Rough figures, taken from calculations and perturbed at random

[approximate HSE06] zinc-blende AlAs, P_As–V_As complex, q = -1: energy barrier for diffusion (excluding formation) (in all three dimensions) = 2.67 eV
[approximate HSE06] Sc2O3, Hf atom at an interstitial site carrying total charge +2, bixbyite, unpaired electrons: 2: rate-limiting migration barrier (in all three dimensions) = 1.99 eV
[approximate r2SCAN] θ-Al2O3, -3 state of the Ga_Al-V_Al pair: kinetic barrier to long-range diffusion (along [0 1 0]) = 2.72 eV
[approximate HSE06] quartz-type GeO2, Cl_O + V_O complex with charge +3 (remark: The guest and the vacancy have formal charges of one sign, so they may repel, and be kept together only by the definition): migration barrier (along [0 0 1]) = 2.71 eV
[approximate r2SCAN] 3C-SiC, -1 state of H in interstitial configuration (remark: The final single points moved r2SCAN's barrier by -0.21 eV, so it depends on the k-points, or on which electronic state a run finds; At the lowest form or the saddle a carrier is only weakly bound, and spreads over much of the supercell): migration enthalpy (in all three dimensions) = 1.19 eV
[approximate r2SCAN] Ga2O3, P interstitial with charge +3, β-phase: migration energy (along [0 1 0]) = 1.96 eV
[approximate HSE06] zinc-blende GaAs, Zr_i with charge +2, unpaired electrons: 2 (remark: The search reached its limit of time before it had tried every likely hop, so a lower path is likelier than usual; If the spin changes on the way, to 0 unpaired electrons, the barrier in r2SCAN could be as low as 1.20 eV; If the spin changes on the way, to 0 unpaired electrons, the barrier in HSE06 could be as low as 1.32 eV): migration energy (in all three dimensions) = 2.02 eV
[approximate r2SCAN] AlN in P63mc, vacancy-mediated Fe_Al (V_Al partner), q = -3, wurtzite, unpaired electrons: 5: migration energy (within the (0 0 1) plane) = 2.81 eV